Surrogate-model predictions

{"compound": "Cu₃Sn(001)/tantalum nitride (101̄1) [P6̄m2] interface", "method": "estimated r²SCAN+rVV10", "ideal work of separation [J m⁻²]": 3.05}
{"compound": "Pt₂Ge(101̄0)/Pd₇Se₄(010) interface", "method": "estimated r²SCAN+rVV10", "ideal work of separation [J m⁻²]": 2.65}
{"compound": "bcc tungsten(110)/molybdenum disilicide (001) interface", "method": "estimated r²SCAN+rVV10", "ideal work of separation [J m⁻²]": 4.74}
{"compound": "Cu(111) on TaN-ended Ta2N(10−11) (ε-Fe2N structure)", "method": "estimated r²SCAN+rVV10", "remark": "this method has passed no lab check, and failed one on pairs that react", "ideal work of separation [J m⁻²]": 2.6}